* CsNaGeBr6 in P312: ML-r2SCAN+rVV10 hole effective mass m_p* 9.8 m0
* Co(0001)–WC-terminated W2C(110) interface: ML-r2SCAN+rVV10 (remark: this method failed a lab check) work of interfacial separation per unit area 4.29 J m-2
* La5Ta2O12 in C2/m, La migration by the vacancy mechanism, charge: 3, path: the easiest: ML-r2SCAN on a learned potential's paths diffusion barrier 2.58 eV
* Sr0.5Pb0.5Zr0.5Hf0.5O3–La0.5Bi0.5In0.5Y0.5O3 heterointerface, pseudomorphic on Sr0.5Pb0.5Zr0.5Hf0.5O3(001): an ML model of a dielectric-dependent hybrid with spin–orbit coupling (remark: this method failed a lab check) valence band step from the second layer to the first layer 0.03 eV
* triclinic ZnS2O6·6H2O in P-1: ML-r2SCAN+rVV10 effective mass of electrons 0.56 m0
* monoclinic O3SbY3 in C2/m, point defect Zr(Y): ML-HSE06 hybrid DFT (remark: further charges may be stable) (+/0) charge transition level above the VBM 0.34 eV
* Li2BeGeS4 in I-4, Li vacancy: ML-HSE06 hybrid DFT (remark: further charges may be stable) (0/−) charge transition level above the VBM 0.67 eV
* amorphous Ta54Al38Si8 oxide: ML-r2SCAN+rVV10 (remark: a learned potential made the glass) mass density 5.89 g/cc
* MnPd9Zn2 in P4/mmm, (001) surface: ML-r2SCAN meta-GGA work function 4.70 eV
* tetragonal Cu5Ti8 in I4/m: ML-r2SCAN meta-GGA modulus of rigidity 50 GPa
* BaZnBi2 in P4/nmm: ML-r2SCAN+rVV10 modulus of rigidity 21.1 GPa
* MgBe3Te4 in I-42m: ML-r2SCAN+rVV10 E_f -0.55 eV atom⁻¹